Surrogate-model predictions

HfO2 [Pca21], Si on the Hf site paired with a W_Hf substitution; estimated HSE06 (remark: shallow levels aren't counted); position of the -3/-4 level above the VBM: 5.34 eV
silicon, nearest-neighbor pair of substitutional Pt on the Si sublattice and a Ge_Si substitution; ML-predicted HSE06; neutral complex dissociation energy: 0.1 eV
zinc-blende GaP [F-43m], Ca_Ga-Cl_i pair; ML-estimated HSE06; energy gain upon Ca_Ga(-1) + Cl_i(0) → Ca_Ga–Cl_i(-1): 0.44 eV
wurtzite GaN [P63mc], Ba occupying one Ga site with interstitial F as its nearest neighbour; ML-predicted HSE06; binding energy (positive if they attract) (Ba_Ga(-1) + F_i(-1) → Ba_Ga–F_i(-2)): 0.39 eV